Estimated by a model fitted to DFT

At the surrogate HSE06 level, Ta on the Ga site next to Ta on the Ga site (Ta(Ga)–Ta(Ga)) in wurtzite GaN (P63mc) (remark: shallow levels aren't counted) shows a transition level (4+/3+) above E_v of 1.49 eV. According to surrogate HSE06, Sc on the Si site next to the F interstitial (Sc(Si)–F(i)) in alpha-quartz SiO2 (remark: shallow levels aren't counted) has an acceptor level (0/1−) above E_v of 2.11 eV. At the surrogate r²SCAN level, Be(i) diffusion in zincblende GaP (F-43m) (q=+2) shows a migration barrier of 0.75 eV. At the ML-predicted HSE06 level, Br(i) diffusion in zircon-type ZrSiO4 (I41/amd) (q=-1) shows a migration barrier of 0.13 eV. At the ML-HSE06 level, Na on the Ti site next to the Li interstitial (Na(Ti)–Li(i)) in rutile TiO2 (P42/mnm) (remark: shallow levels aren't counted) shows a transition level (0/2−) above E_v of 0.8 eV. According to ML-HSE06, Mg on the Hf site next to S on the O site (Mg(Hf)–S(O)) in polar orthorhombic HfO2 (Pca21) has a binding energy of the complex (positive if bound) for (Mg(Hf)–S(O)) (q = 0) from Mg(Hf) (q = -2) + S(O) (q = +2) of 1.79 eV. At the surrogate HSE06 level, B on the In site next to Cd on the In site (B(In)–Cd(In)) in ZB InP shows a binding energy of the complex (positive if bound) for neutral defects of 0.04 eV. At the ML-estimated HSE06 level, Ba on Mo's site next to O on S's site in 2H-MoS2 (P63/mmc) shows a binding energy of the complex (positive if bound) for (Ba(Mo)–O(S)) (q = 0) from Ba(Mo) (q = 0) + O(S) (q = 0) of 1.27 eV. At the ML-HSE06 level, C on Al's site next to Mg on Al's site in theta-Al2O3 (C2/m) (remark: shallow levels aren't counted) shows an acceptor level (0/1−) above E_v of 5.12 eV. At the ML-estimated HSE06 level, a Zr-site vacancy next to a Zr-site vacancy (V(Zr)–V(Zr)) in monoclinic HfZrO4 (Pc) (chemically ordered alloy) shows a binding energy of the complex (positive if bound) for neutral defects of 1.46 eV. According to surrogate HSE06, a vacancy next to the Cl interstitial (V(Ge)–Cl(i)) in diamond-cubic Ge has a binding energy of the complex (positive if bound) for (V(Ge)–Cl(i)) (q = 0) from V(Ge) (q = -1) + Cl(i) (q = +1) of 2.07 eV. At the surrogate HSE06 level, F on the O site next to Si on the Zn site (F(O)–Si(Zn)) in monoclinic InGaZnO4 (P2/m) (chemically ordered alloy) shows a binding energy of the complex (positive if bound) for neutral defects of -0.77 eV.